Approximate values: calculated results with some random noise added.

Method: approximate HSE06 + SOC; property: segregation energy from the bulk; structure: B at film void site 1 (neighbors Ti ×3, Ge ×5) in a-Ti0.50Ge0.50/Ge contact stack sample #2; value: about -0.03 eV.
Modelling the Sn dopant occupying Si site 1 in plane 2 of an amorphous Hf0.50Si0.50 contact to Si (1 Hf and 4 Si nearest neighbors, sample 3) with approximate r2SCAN (VASP, relaxed, k points: 4, spin orbit: False), one finds that the segregation energy from the bulk is 0.1 eV.
In this work, the segregation energy from the bulk for the In-doped a-Ti0.33(Si,Ge)0.67/Si0.5Ge0.5 contact (sample 3, dopant on Ge site 3 in plane 1, next to 2 Ti, 1 Ge and 2 Si) at the approximate r2SCAN (VASP, relaxed, spin orbit: False) level is -1.26 eV.
Checked the approximate r2SCAN (VASP, unrelaxed) segregation energy from the bulk for substitutional Se on the Si site (site 1, 3 Ge and 1 Si neighbors) in the film of an amorphous Ti0.50(Si,Ge)0.50 contact on Si0.5Ge0.5 (wide sample 6) and got -2.03 eV.
Property: segregation energy from the bulk; system: substitutional P on Si site 11 (4 Ti and 4 Si neighbors) in the film of the amorphous Ti0.50Si0.50/Si contact (sample 11); approximate r2SCAN (VASP, relaxed) value: -0.5 eV.
Approximate HSE06 + SOC puts the segregation energy from the bulk for Ga for Si in plane 2 (site 1, with 4 Si as neighbours) at a contact of amorphous Ti0.33Si0.67 on Si, sample 2 at -0.32 eV.
The short answer is that the approximate r2SCAN (Ansatz, on VASP's structure) segregation energy from the bulk for the Ga dopant occupying Si site 3 in plane 2 of an amorphous Ti0.50Si0.50 contact to Si (1 Ti and 4 Si nearest neighbors, sample 7) is -1.31 eV.
Estimated segregation energy from the bulk for the Sn dopant occupying Si site 1 in plane 1 of an amorphous Ti0.50Si0.50 contact to Si (3 Ti and 3 Si nearest neighbors, sample 7) (approximate r2SCAN (VASP, relaxed)): about -0.19 eV.
The segregation energy from the bulk for the B dopant occupying Si site 4 in plane 2 of an amorphous Ti0.50Si0.50 contact to Si (1 Ti and 4 Si nearest neighbors, sample 15), according to approximate r2SCAN (VASP, relaxed), is about -0.14 eV.
We consider P for Ge in plane 2 (site 3, with 1 Ge and 3 Si as neighbours) at a contact of amorphous Ti0.33(Si,Ge)0.67 on Si0.5Ge0.5, sample 3, for which the approximate r2SCAN (VASP, unrelaxed) segregation energy from the bulk is about -0.7 eV.
Density functional theory with approximate r2SCAN (VASP, unrelaxed, k points: 3, spin orbit: False) puts the segregation energy from the bulk for the Sb_Si defect with 1 Ti and 4 Si in its coordination shell at site 2 in plane 1 of the Si/a-Ti0.50Si0.50 junction (wide sample 9) at about -0.54 eV.
Approximate r2SCAN (VASP, relaxed) predicts the segregation energy from the bulk for In for Si in plane 3 (site 1, with 2 Ge and 2 Si as neighbours) at a contact of amorphous Ti0.50(Si,Ge)0.50 on Si0.5Ge0.5, sample 10 to be -0.5 eV.
Result for S for Si in plane 1 (site 1, with 4 Si as neighbours) at a contact of amorphous Ti0.33Si0.67 on Si, sample 2, approximate r2SCAN (VASP, relaxed) level, segregation energy from the bulk: -1.59 eV.
Approximate r2SCAN (VASP, relaxed) puts the segregation energy from the bulk for S for Si in plane 1 (site 6, with 3 Ti and 3 Si as neighbours) at a contact of amorphous Ti0.50(Si,Ge)0.50 on Si0.5Ge0.5, wide sample 2 at -2.75 eV.
For the gallium dopant replacing silicon at site 4 of atomic plane 3 (coordinated by 4 Si) at the interface between silicon and amorphous Co0.50Si0.50, sample 3, the segregation energy from the bulk expected from approximate r2SCAN (VASP, unrelaxed) is -0.4 eV.
Approximate r2SCAN (VASP, relaxed, force limit: 0.01, spin orbit: False) puts the segregation energy from the bulk for the In-for-Si substitution at plane 4, site 8 (4-fold coordinated by Si) in wide sample 9 of the a-Ti0.50Si0.50-on-Si contact at about -0.65 eV.
